Q: What does ML-RPBE give for a (10-1) slab of potassium cadmium iridium oxide K2Cd2IrO6 (C2/m)?
A: The DFT-RPBE OH adsorption energy is 1.03 eV.